Rough figures, taken from calculations and perturbed at random.

The entry for the junction between In0.1875Al0.375Ga0.4375As and GaAs on a (001) GaAs substrate records the approximate HSE06 with spin–orbit coupling electron barrier from the first layer into the second as 0.16 eV.
The electron barrier from the first layer into the second that approximate HSE06 with spin–orbit coupling assigns to the junction between InP and InAs on a (001) InP substrate is about -0.35 eV.
For the electron barrier from the first layer into the second for the junction between InxGa1−xAs (x = 0.8125) and AlxGa1−xSb (x = 0.1875) on a (001) InAs substrate, the approximate HSE06 with spin–orbit coupling value is about 0.97 eV.
Checked the approximate HSE06 with spin–orbit coupling electron barrier from the first layer into the second for the junction between Si1−xGex (x = 0.15625) and Si1−xGex (x = 0.40625) on a (001) Si substrate and got 0.08 eV.
Based on approximate HSE06 with spin–orbit coupling, the electron barrier from the first layer into the second for the junction between GaP1−xSbx (x = 0.6875) and Zn0.5Cd0.125Mg0.375Se on a (110) InP substrate (remark: this method failed a lab check: barrier for electrons) is estimated at about -0.25 eV.
We consider AlAs0.3125Sb0.6875/Al0.0625Ga0.9375As0.3125Sb0.6875 on GaSb(001), for which the approximate HSE06 with spin–orbit coupling electron barrier from the first layer into the second is about -0.56 eV.
System: the junction between AlAs1−xPx (x = 0.25) and GaAs1−xPx (x = 0.375) on a (001) GaAs substrate; functional: approximate HSE06 with spin–orbit coupling; electron barrier from the first layer into the second: 0.43 eV.
The approximate HSE06 with spin–orbit coupling prediction for the electron barrier from the first layer into the second of the junction between HgxMg1−xTe (x = 0.6875) and CdTe on a (001) CdTe substrate is 0.57 eV.
Within the approximate HSE06 with spin–orbit coupling approximation, the electron barrier from the first layer into the second for Zn0.25Cd0.75Se/Zn0.8125Mg0.1875S0.25Te0.75 on InP(001) takes the value 1.04 eV.
